Machine-learning estimates (not calculations)

- BiOBr monolayer contacted by Bi(011̄2): ML-r2SCAN+rVV10 with HSE06 band edges (remark: this method failed a lab check) n-type SBH -0.34 eV
- HfSe₂ monolayer contacted by 1T-TaS₂: ML-r2SCAN+rVV10 with HSE06 band edges (remark: this method failed a lab check) n-type SBH 0.46 eV
- WS₂ monolayer contacted by Ni(100): ML-r2SCAN+rVV10 with HSE06 band edges (remark: this method failed a lab check) n-type SBH 0.86 eV
- Bi₂Te₃ monolayer contacted by NbSe₂: ML-r2SCAN+rVV10 with HSE06 band edges (remark: this method failed a lab check) n-type SBH 0.37 eV
- GaSe monolayer contacted by TaC(100): ML-r2SCAN+rVV10 with HSE06 band edges (remark: this method failed a lab check) n-type SBH 0.38 eV
- monolayer WS2 on Cd(0001): ML-r2SCAN+rVV10 with HSE06 band edges (remark: this method failed a lab check) n-type SBH 0.32 eV
- WSe₂ monolayer contacted by TiSe₂: ML-r2SCAN+rVV10 with HSE06 band edges (remark: this method failed a lab check) n-type SBH 1.80 eV
- monolayer ZrNCl on TaS2: ML-r2SCAN+rVV10 with HSE06 band edges (remark: this method failed a lab check) n-type SBH 1.51 eV
- ZrSe₂ monolayer contacted by PdTe₂: ML-r2SCAN+rVV10 with HSE06 band edges (remark: this method failed a lab check) n-type SBH 0.26 eV
- SnO monolayer contacted by Ir(110): ML-r2SCAN+rVV10 with HSE06 band edges (remark: this method failed a lab check) n-type SBH 2.10 eV
- WSSe monolayer (Se side down) contacted by Sb(0001): ML-r2SCAN+rVV10 with HSE06 band edges (remark: this method failed a lab check) n-type SBH 0.78 eV
- WS₂ monolayer contacted by IrTe₂: ML-r2SCAN+rVV10 with HSE06 band edges (remark: this method failed a lab check) n-type SBH 1.10 eV